Estimated by a model fitted to DFT

Crystal; Space group; Case; Method; Remark; Result
sapphire (Al2O3); -; Fe_Al-V_Al pair; estimated HSE06; shallow levels aren't counted; CBM-referenced depth of ε(0/-1) 6.83 eV
monoclinic ZrO2; -; In on Zr's site next to Mg on Zr's site; ML-HSE06; shallow levels aren't counted; transition level below conduction band (0/-1) 4.2 eV
monoclinic HfO2; P21/c; C_Hf-Cu_i complex; ML-estimated HSE06; shallow levels aren't counted; CBM-referenced depth of ε(+2/+1) 3.25 eV
zinc-blende GaAs; F-43m; Nb on Ga's site next to Te on As's site; estimated HSE06; shallow levels aren't counted; transition level below conduction band (+2/+1) 1.15 eV